* CdI3O6Rb [No. 146]: ML-DFT-r2SCAN bulk modulus B_0 28.5 GPa
* Al4Be9Mn8Si3 [No. 225]: ML-DFT-r2SCAN bulk modulus B_0 113 GPa
* K3GePTe2 [P21/c]: ML-r2SCAN+rVV10 bulk modulus B_0 16.9 GPa
* IrNiO [No. 62]: ML-DFT-PBEsol bulk modulus B_0 223 GPa
* MgPbS2 [No. 60]: ML-DFT-r2SCAN bulk modulus B_0 41.4 GPa
* Al2Cu2O [No. 166]: ML-r2SCAN+rVV10 bulk modulus B_0 151 GPa
* AgNi2AsN6 [R3]: ML-r2SCAN+U bulk modulus B_0 140 GPa
* Au3Fe9NbNiPd14 [No. 139]: ML-DFT-r2SCAN bulk modulus B_0 179 GPa
* GdNiSn3 [No. 107]: ML-DFT-r2SCAN bulk modulus B_0 79 GPa
* Al5Ge2Hf [No. 139]: ML-DFT-r2SCAN bulk modulus B_0 102 GPa
* As2K4Pr2S13Sb2 [No. 9]: ML-r2SCAN+rVV10 bulk modulus B_0 24.9 GPa
* As2Rh3S9Sb [No. 11]: ML-r2SCAN+rVV10 bulk modulus B_0 64 GPa
* Al8LaLu3 [No. 156]: ML-DFT-r2SCAN bulk modulus B_0 84 GPa
* MnOS3Sr2 [No. 1]: ML-DFT-r2SCAN bulk modulus B_0 47.5 GPa
* CrGaMnMo [No. 216]: ML-DFT-r2SCAN bulk modulus B_0 149 GPa
* F5InMg [No. 15]: ML-r2SCAN+rVV10 bulk modulus B_0 93 GPa
* Li4O16Ti5V3 [No. 5]: ML-r2SCAN+U bulk modulus B_0 130 GPa
* Ag2As12Ca3Zn4 [No. 70]: ML-r2SCAN+rVV10 bulk modulus B_0 60 GPa
* O6SnW2 [No. 225]: ML-DFT-r2SCAN bulk modulus B_0 256 GPa
* Ag5W4 [No. 139]: ML-DFT-r2SCAN bulk modulus B_0 161 GPa
* Zr6U2Rh5W17 [Pmm2]: ML-DFT-r2SCAN bulk modulus B_0 234 GPa
* B3Be4CsO9 [No. 62]: ML-DFT-r2SCAN bulk modulus B_0 80 GPa
* AgSbSe [No. 12]: ML-DFT-r2SCAN bulk modulus B_0 32.0 GPa
* AsK2NbO6 [No. 46]: ML-DFT-r2SCAN bulk modulus B_0 122 GPa